Properties predicted by machine learning for possibly hypothetical materials:

## AgNbO3/Y0.5Bi0.5Al0.25Sc0.75O3 heterojunction, strained to KTaO3 (001)
an ML model of a dielectric-dependent hybrid with spin–orbit coupling results
remark: this method failed a lab check
conduction-band edge of Y0.5Bi0.5Al0.25Sc0.75O3 above that of AgNbO3: 2.0 eV

## Li4Bi3InS8 [R-3m]
ML-HSE06 results
estimated band gap: 1.7 eV

## InMoO2 [Pc]
ML-GW (G₀W₀@HSE06) results
estimated band gap: 0.2 eV

## BaNd3Be2Sb3O3 [P6_3mc]
ML-r2SCAN results
high-frequency dielectric constant: 9

## Ba2ZrTiS6 [R-3m]
ML-r2SCAN results
hole effective mass mp*: 0.7 mₑ

## In0.3125Ga0.6875As/Al0.6875Ga0.3125As heterojunction, strained to GaAs (110)
ML-HSE06 with spin–orbit coupling results
remark: this method failed a lab check
conduction-band edge of Al0.6875Ga0.3125As above that of In0.3125Ga0.6875As: 0.5 eV

## SrGeO3/LaAl0.25Sc0.75O3 heterojunction, strained to PbHf0.5Ge0.5O3 (001)
an ML model of a dielectric-dependent hybrid with spin–orbit coupling results
remark: this method failed a lab check
valence-band edge of SrGeO3 above that of LaAl0.25Sc0.75O3: 0.1 eV

## Mo2B (001) (I4/mcm)/KLuS2 (0001) (R-3m)
ML-r2SCAN+rVV10 with HSE06 band edges results
remark: this method failed a lab check
n-type Schottky barrier: 3.0 eV

## Sc2HfAu3 [Cmmm]
ML-r2SCAN results
estimated band gap: 0.0 eV

## Cu2InBiO4 [P-3m1], temperature: 300 K
ML-r2SCAN+U results
isotopically pure κph: 10 W m⁻¹ K⁻¹

## K0.5Na0.5NbO3/LaAlO3 on PbTiO3(001)
an ML model of a dielectric-dependent hybrid with spin–orbit coupling results
remark: this method failed a lab check
conduction-band edge of LaAlO3 above that of K0.5Na0.5NbO3: 2.3 eV

## Sc4ThBi5(310) surface [I4/m]
ML-r2SCAN+rVV10 results
surface energy: 0.7 J/m^2

## NaNdSnO4 [P4/nmm]
ML-r2SCAN results
static εr: 16

## Se in an hcp Co matrix (T = 650 K)
ML-r2SCAN results
Gibbs energy of GB segregation: -0.7 eV

## amorphous Ga5Ge12Si13S70
ML-HSE06 results
remark: a learned potential made the glass
estimated gap without tail states: 3.1 eV

## crystalline Al3Ba on top of a-HfO2
ML-r2SCAN results
remark: a learned potential made the glass; this method failed a lab check
EWF: 3.3 eV